Within ML-r2SCAN meta-GGA, the (110) surface of Ca9Fe3OF (I4mm) is found to have a specific surface energy of 0.64 J m⁻².
Within ML-r2SCAN meta-GGA, KNa3Nb2SbAsO12 (C2/m) is found to have a compression modulus of 134 GPa.
Within ML-r2SCAN meta-GGA, MgRhGa (P-6m2) is found to have a modulus of rigidity of 39.8 GPa.
SrNiTe (P-3m1) was studied in ML-r2SCAN+D4, where its modulus of rigidity equals 26.0 GPa.
crystalline Ti3ZrN4 on amorphous HfSiO4 was studied in ML-r2SCAN meta-GGA (remark: a learned potential made the glass; this method failed a lab check), where its EWF equals 3.84 eV.
the rhombohedral MnTiO3 (0001)/paraelectric BaAl2O4 (0001) heterojunction was studied in ML-r2SCAN+rVV10 with HSE06 band edges, where its valence band offset of MnTiO3 with respect to BaAl2O4 equals 1.50 eV.
Within ML-r2SCAN meta-GGA, Mn3In16B6As6Pt6Au4 (R3m) is found to have a predicted E_gap of 0.00 eV.
Al (001) in contact with RhSi (001) was studied in ML-r2SCAN+rVV10 (remark: this method failed a lab check), where its interface separation energy equals 2.45 J m⁻².
Within ML-r2SCAN+rVV10, cubic GeTe (111) on top of orthorhombic TiSi (001) (remark: this method failed a lab check) is found to have a work of separation per unit area of 1.47 J m⁻².
VInCrF6 (C2) was studied in ML-r2SCAN+U and HSE06, where its static k value equals 10.8.
A neutral Ge vacancy in Au5Ge2S7 (Cc) (Ge-rich) was studied in ML-r2SCAN meta-GGA, where its E_form equals 2.21 eV.
Sr3Te4O11 (P-1) was studied in ML-r2SCAN, quasi-harmonic to first order, where its r²SCAN orientation-averaged coefficient of linear thermal expansion at 300 K equals 14.0 ×10⁻⁶ K⁻¹.
Within ML-r2SCAN meta-GGA, ordered Li2CaAl0.6Ga0.4 (P2/m) is found to have a room-temperature resistivity of 42.2 micro-ohm cm.
amorphous SiHfTaOxNy (Si:Hf:Ta = 90:5:5, O:N = 83:17) was studied in ML-r2SCAN with HSE06's shift (remark: a learned potential made the glass; this method failed a lab check), where its predicted optical band gap Eg from the Tauc plot equals 4.80 eV.
Within ML-r2SCAN+D3, Pd3CuGa4 (P-3m1) is found to have a modulus of rigidity of 32.1 GPa.
the AlSb–In0.375Al0.625As0.5Sb0.5 heterointerface, strained to In0.1875Al0.8125Sb (001) was studied in ML-HSE06+SOC (remark: this method failed a lab check), where its conduction band offset of In0.375Al0.625As0.5Sb0.5 with respect to AlSb equals -0.47 eV.
Within ML-r2SCAN+rVV10, CaRhGe (Pnma) is found to have a modulus of rigidity of 43.1 GPa.
Within ML-r2SCAN meta-GGA, GdPd2Si (Pnma) is found to have a Drude plasma frequency of 2.39 eV.
GaN (0001) covered by VAu2 was studied in ML-r2SCAN with HSE06 band edges (remark: this method failed a lab check), where its electron Schottky barrier equals 0.84 eV.
the orthorhombic Bi2TeO6 (110)/hexagonal MoS2 (0001) heterojunction was studied in ML-r2SCAN+rVV10 with HSE06 band edges, where its valence band offset of Bi2TeO6 with respect to MoS2 equals -1.47 eV.
Ti3TaC3Sb2 (P-3m1) was studied in ML-r2SCAN meta-GGA, where its Drude plasma frequency equals 4.44 eV.
amorphous As0.18Sb0.13Se0.07S0.62 was studied in ML-HSE06 hybrid DFT (remark: a learned potential made the glass), where its predicted band gap excluding tail states equals 2.26 eV.
Within ML-r2SCAN+rVV10 with HSE06 band edges, a film of fcc Al (111) on post-perovskite CaPtO3 (001) (remark: this method failed a lab check) is found to have an electron Schottky barrier of 1.47 eV.
amorphous Zr0.36Hf0.29Ti0.21Al0.14O1.93 was studied in ML-r2SCAN+rVV10 (remark: a learned potential made the glass), where its elastic modulus (E) equals 139 GPa.